Rough figures, taken from calculations and perturbed at random

hafnium dioxide (Pca2$_{1}$), complex formed by C at the O position and Ta at the Hf position by approximate HSE06 (remark: some electrons of C_O–Ta_Hf(-5) may be the host's own; C_O–Ta_Hf(-5) may not be converged; some electrons of Ta_Hf(-3) may be the host's own) → binding energy of the complex (C$_{\mathrm{O}}$ (q = -2) + Ta$_{\mathrm{Hf}}$ (q = -3) → (C$_{\mathrm{O}}$-Ta$_{\mathrm{Hf}}$) (q = -5), positive = bound) -0.33 eV
cubic zinc(II) sulfide, complex formed by a Zn monovacancy and a Zn monovacancy by approximate HSE06 (remark: v_Zn–v_Zn(-4) is lower with its parts further apart; v_Zn–v_Zn(-4) may not be converged; v_Zn–v_Zn can rearrange into a lower defect) → binding energy of the complex (V$_{\mathrm{Zn}}$ (q = -2) + V$_{\mathrm{Zn}}$ (q = -2) → (V$_{\mathrm{Zn}}$-V$_{\mathrm{Zn}}$) (q = -4), positive = bound) -1.91 eV
θ-aluminium oxide (C2/m), vacancy-assisted diffusion of substitutional S on O sites, 2+ charge state by approximate HSE06 → migration energy (E$_{m}$) parallel to [0 1 0] 1.63 eV
HZO (Pc), O monovacancy, chemically ordered alloy by approximate HSE06 → (0/+) level relative to the valence band maximum 4.07 eV
zincblende zinc telluride (F$\bar{4}$3m), vacancy-assisted diffusion of substitutional Be on Zn sites, 2- charge state by approximate r2SCAN → barrier to long-range migration in three dimensions 2 eV
bixbyite indium sesquioxide (Ia$\bar{3}$), complex formed by an In monovacancy and the F interstitial by approximate HSE06 (remark: v_In–F_i(-2) can rearrange into a lower defect; the host may rearrange around v_In–F_i(-2); v_In–F_i(-4) may not be converged; v_In–F_i can rearrange into a lower defect; at or just beyond a band edge in HSE06) → (4-/2-) level relative to the valence band maximum 2.9 eV
rutile stannic oxide (P4$_{2}$/mnm), interstitial Br (Br$_{\mathrm{i}}$) diffusion, 1+ charge state by approximate HSE06 → migration energy (E$_{m}$) parallel to [0 0 1] 0.83 eV
IGZO (P2/m), complex formed by W at the In position and the F interstitial, chemically ordered alloy by approximate HSE06 → (+/2+) level relative to the valence band maximum 2.6 eV
alpha-quartz SiO2 (P3221), Sn on Si's site next to a vacancy of Si by approximate HSE06 (remark: Sn_Si–v_Si(-1) can rearrange into a lower defect; Sn_Si–v_Si can rearrange into a lower defect) → binding energy of the complex (Sn$_{\mathrm{Si}}$ (q = 0) + V$_{\mathrm{Si}}$ (q = -1) → (Sn$_{\mathrm{Si}}$-V$_{\mathrm{Si}}$) (q = -1), positive = bound) 2.78 eV
wurtzite gallium(III) nitride (P6$_{3}$mc), interstitial As (As$_{\mathrm{i}}$) diffusion, 3+ charge state by approximate r2SCAN → migration energy barrier E$_{m}$ parallel to the (0 0 1) plane 0.71 eV
zircon-type ZrSiO$_{4}$, complex formed by P at the Si position and Y at the Zr position by approximate HSE06 → binding energy of the complex (E$_{F}$ at midgap, positive = bound) 0.54 eV
zinc-blende AlAs (F-43m), Te on As's site next to interstitial H by approximate HSE06 (remark: Te_As–H_i(+2) is lower with its parts further apart) → binding energy of the complex (Te$_{\mathrm{As}}$ (q = +1) + H$_{\mathrm{i}}$ (q = +1) → (Te$_{\mathrm{As}}$-H$_{\mathrm{i}}$) (q = +2), positive = bound) -0.87 eV
rhombohedral perovskite lanthanum aluminum oxide, complex formed by F at the O position and F at the O position by approximate HSE06 → binding energy of the complex (F$_{\mathrm{O}}$ (q = +1) + F$_{\mathrm{O}}$ (q = +1) → (F$_{\mathrm{O}}$-F$_{\mathrm{O}}$) (q = +2), positive = bound) -0.32 eV
4H-silicon carbide, complex formed by Sc at the Si position and a C monovacancy by approximate HSE06 → (-/0) level relative to the valence band maximum 1.86 eV
diamond cubic Si (Fd-3m), Au on Si's site next to Te on Si's site by approximate HSE06 → (0/+) level relative to the valence band maximum 1.02 eV
MgO (Fm-3m), vacancy of Mg next to interstitial H by approximate HSE06 → binding energy of the complex (V$_{\mathrm{Mg}}$ (q = -2) + H$_{\mathrm{i}}$ (q = -1) → (V$_{\mathrm{Mg}}$-H$_{\mathrm{i}}$) (q = -3), positive = bound) -0.32 eV
fluorite-type calcium fluoride (Fm$\bar{3}$m), interstitial O (O$_{\mathrm{i}}$) diffusion, 2- charge state by approximate r2SCAN (remark: In r2SCAN a form with the displaced host atom further from the guest, or the host further rearranged, lies up to 0.1 eV below the lowest compact form) → barrier to long-range migration in three dimensions 1.46 eV
wurtzite zinc(II) oxide (P6$_{3}$mc), complex formed by Mg at the Zn position and S at the O position by approximate HSE06 → binding energy of the complex (E$_{F}$ at midgap, positive = bound) -0.35 eV
h-boron nitride, complex formed by a N-on-B antisite defect and O at the N position by approximate HSE06 → (-/0) level relative to the valence band maximum 4.07 eV
fcc platinum (Fm$\bar{3}$m), vacancy-assisted diffusion of substitutional Al on Pt sites by approximate r2SCAN → barrier to long-range migration in three dimensions 1.31 eV
zinc-blende SiGe (F-43m), B on Ge's site next to interstitial F, an ordered alloy by approximate HSE06 (remark: B_Ge–F_i can rearrange into a lower defect; F_i can rearrange into a lower defect) → binding energy of the complex (E$_{F}$ at the CBM, positive = bound) -0.29 eV
β-silicon nitride (P6$_{3}$/m), complex formed by P at the Si position and Ti at the Si position by approximate HSE06 (remark: some electrons of P_Si–Ti_Si(-3) may be the host's own) → (3-/2-) level relative to the valence band maximum 5.25 eV
monoclinic zirconium oxide, complex formed by Ti at the Zr position and Y at the Zr position by approximate HSE06 → (2-/-) level relative to the valence band maximum 4.01 eV
rutile germanium oxide (P4$_{2}$/mnm), interstitial Ca (Ca$_{\mathrm{i}}$) diffusion, 2+ charge state by approximate HSE06 → migration energy (E$_{m}$) parallel to [0 0 1] 0.72 eV
β-Ga2O3 (C2/m), C on O's site next to interstitial Li by approximate HSE06 (remark: C_O–Li_i(+5) may not be converged; the host may rearrange around C_O–Li_i(+5); C_O(+5) may not be converged) → binding energy of the complex (Fermi level at the host's own trapped hole's level, positive = bound) -2.06 eV
disilicon dinitride oxide (Cmc2$_{1}$), complex formed by B at the Si position and P at the Si position by approximate HSE06 → (0/+) level relative to the valence band maximum 0.09 eV
rhombohedral lithium tantalate (R3c), vacancy-assisted diffusion of substitutional C on O sites, neutral charge state by approximate r2SCAN (remark: The lowest form's or the saddle's largest moves, in the smaller cell and then in HSE06, add up to over 0.8 Å, so HSE06's value is less sure) → migration energy barrier E$_{m}$ parallel to the (0 0 1) plane 2.29 eV
diamond-cubic Ge (Fd-3m), Al on Ge's site next to B on Ge's site by approximate HSE06 → binding energy of the complex (neutral pair from neutral constituents, positive = bound) -0.19 eV
wurtzite aluminum nitride, complex formed by C at the N position and Si at the Al position by approximate HSE06 → binding energy of the complex (C$_{\mathrm{N}}$ (q = 0) + Si$_{\mathrm{Al}}$ (q = +1) → (C$_{\mathrm{N}}$-Si$_{\mathrm{Al}}$) (q = +1), positive = bound) 0.44 eV
carbon (Fd$\bar{3}$m), complex formed by a substitutional N atom and a substitutional O atom by approximate HSE06 → binding energy of the complex (E$_{F}$ at the CBM, positive = bound) 3.09 eV
cubic zinc(II) selenide, complex formed by Li at the Zn position and the H interstitial by approximate HSE06 → binding energy of the complex (Li$_{\mathrm{Zn}}$ (q = -1) + H$_{\mathrm{i}}$ (q = -1) → (Li$_{\mathrm{Zn}}$-H$_{\mathrm{i}}$) (q = -2), positive = bound) -0.62 eV
zincblende gallium antimonide (F$\bar{4}$3m), interstitial Br (Br$_{\mathrm{i}}$) diffusion, 1+ charge state by approximate r2SCAN (remark: The final single points moved r2SCAN's barrier by -0.14 eV, so it depends on the k-points, or on which electronic state a run finds) → barrier to long-range migration in three dimensions 1.07 eV